Machine-learning estimates, not calculations

Formula & Method & Remark & W_sep [J/m²] \\
\hline
perovskite CaSnO3(100) on a cubic Si(100) substrate & estimated r2SCAN+rVV10 & - & 2.33 \\
cubic Ir3Ge7(110) on a cubic CsPbBr3(110) substrate & estimated r2SCAN+rVV10 & this method failed a lab check: work of separation & 0.85 \\